# Neural-network predictions (not simulated directly)

When the crystalline TaLaN2/a-ZrO2 interface, interfacial oxygen 4.5 nm⁻² is calculated with ML-r²SCAN (remark: a learned potential made the glass), the unrelaxed work of adhesion is 4.30 J/m2. When the Sb3Si/a-HfO2 interface is calculated with ML-r²SCAN (remark: a learned potential made the glass), the unrelaxed work of adhesion is 0.46 J/m2. When the crystalline VC/a-ZrO2 interface, interfacial oxygen 7 nm⁻² is calculated with ML-r²SCAN (remark: a learned potential made the glass), the unrelaxed work of adhesion is 3.54 J/m2. We ran ML-r²SCAN on the Co3Ti/a-ZrO2 interface, interfacial oxygen 7 nm⁻² (remark: a learned potential made the glass) and found that its unrelaxed work of adhesion is 3.61 J/m2. When the crystalline W3HfC4/a-Al2O3 interface is calculated with ML-r²SCAN (remark: a learned potential made the glass), the unrelaxed work of adhesion is 1.38 J/m2. When largely disordered ScSr on amorphous Al2O3 is calculated with ML-r²SCAN (remark: a learned potential made the glass), the unrelaxed work of adhesion is 3.74 J/m2. When the Ta3Rh/a-HfO2 interface is calculated with ML-r²SCAN (remark: a learned potential made the glass), the unrelaxed work of adhesion is 3.20 J/m2. We ran ML-r²SCAN on the crystalline OsScC2/a-ZrO2 interface, interfacial oxygen 7 nm⁻² (remark: a learned potential made the glass) and found that its unrelaxed work of adhesion is 3.27 J/m2. When PtW on amorphous ZrO2 is calculated with ML-r²SCAN (remark: a learned potential made the glass), the unrelaxed work of adhesion is 2.49 J/m2. When the crystalline Pb3Pd/a-HfO2 interface is calculated with ML-r²SCAN (remark: a learned potential made the glass), the unrelaxed work of adhesion is 0.22 J/m2. When the crystalline Ti3Os/a-HfSiO4 interface, interfacial oxygen 7 nm⁻² is calculated with ML-r²SCAN (remark: a learned potential made the glass), the unrelaxed work of adhesion is 2.46 J/m2. When the Os3Sr/a-SiO2 interface is calculated with ML-r²SCAN (remark: a learned potential made the glass), the unrelaxed work of adhesion is 1.78 J/m2. When the NiTi/a-SiO2 interface is calculated with ML-r²SCAN (remark: a learned potential made the glass), the unrelaxed work of adhesion is 2.22 J/m2. When the SnMn/a-HfO2 interface is calculated with ML-r²SCAN (remark: a learned potential made the glass), the unrelaxed work of adhesion is 0.40 J/m2. When the CrAu/a-Al2O3 interface is calculated with ML-r²SCAN (remark: a learned potential made the glass), the unrelaxed work of adhesion is 1.03 J/m2. When the ZrCa/a-Al2O3 interface is calculated with ML-r²SCAN (remark: a learned potential made the glass), the unrelaxed work of adhesion is 2.81 J/m2.